Learned estimates of DFT results for possibly hypothetical materials (not simulated directly).

At the ML-HSE level, LiTiCoGa (F-43m) shows an estimated band gap of 0.0 eV. At the ML-HSE level, Ra3ZnTa2O9 (C2) shows an estimated band gap of 5.0 eV. According to ML-HSE, GaNaO8S2 (P-3) has an estimated band gap of 7.0 eV. According to ML-HSE, Ag4Cd2Sb8Sc3Sn (Cmcm) has an estimated band gap of 0.0 eV. According to ML-HSE, La4SiTe3 (Cmmm) has an estimated band gap of 0.0 eV. According to ML-HSE, BeIn4Si2Ag4Sn2S13 (P-1) has an estimated band gap of 1.8 eV. At the ML-HSE level, Sr9Y2Mg2Ga5Re3O26 (P-1) shows an estimated band gap of 1.5 eV. According to ML-HSE, C15H9BrCrO3 (P-1) has an estimated band gap of 3.5 eV. According to ML-HSE, K2P2Si (Ibam) has an estimated band gap of 2.1 eV. At the ML-GW (G0W0@HSE06) level, Cl12K2Pt3Ti (P-1) shows an estimated band gap of 3.6 eV. At the ML-HSE level, AlISe (P21/m) shows an estimated band gap of 2.9 eV. At the ML-HSE level, Na3Dy3As4S16 (R-3m) (remark: 4f levels left out) shows an estimated band gap of 2.7 eV. According to ML-HSE, BeCdO6Sn2 (R-3) has an estimated band gap of 3.5 eV. At the ML-GW (G0W0@r2SCAN) level, B2BeC6 (Fmm2) shows an estimated band gap of 1.2 eV. At the ML-HSE level, Ca3In4O9 (Amm2) shows an estimated band gap of 3.0 eV. According to ML-DD-r2SCANH, Rb2LaNb2O7Cl (P-1) has an estimated band gap of 6.4 eV.